Estimates, from a fitted model

For each compound: ML-estimated band-gap energy [electronvolts]; ML-estimated bulk modulus [GPa]
RbBi3O5 | 2.71 31
Dy0.82Bi0.18SI | 1.92 29
Lu0.9985Ce0.0015BiO3 | 2.93 90
MgCu2SnSe4 | 1.18 56
Zr0.78Ti0.22Se2 | 0.52 38
Ba2MgO6S [Fm-3m] | 5.27 120
Li0.4InAg0.6S2 | 2.26 50
AgCuSnSe3 | 0.72 53